Q: What does ML-r²SCAN give for Na2YCd4InSe4S4 (space group I4mm)?
A: The estimated smallest direct gap is 1.20 eV.

Q: What does ML-HSE give for MgK$_{2}$GeSe$_{4}$ (space group I-42m)?
A: The estimated smallest direct gap is 2.95 eV.

Q: What does ML-GW (G₀W₀@HSE06) give for ZnHg$_{2}$TeS$_{2}$ (space group Cmc2$_{1}$)?
A: The estimated smallest direct gap is 1.26 eV.

Task: estimate the ML-HSE result for CdCaTe$_{2}$ (space group Fddd).
Answer: estimated smallest direct gap 1.91 eV

Q: What does ML-HSE give for SrSc2C2 (space group P63/mmc)?
A: The estimated smallest direct gap is 1.19 eV.

Q: What does ML-HSE give for TiGa$_{2}$ZnO$_{6}$ (space group R3)?
A: The estimated smallest direct gap is 4.88 eV.

Task: estimate the ML-HSE result for Ca$_{7}$SeBr$_{12}$ (space group R-3).
Answer: estimated smallest direct gap 5.32 eV

Q: What does ML-r2SCAN+U give for Fe$_{4}$Bi$_{3}$AcO$_{12}$ (space group Pm)?
A: The estimated smallest direct gap is 2.50 eV.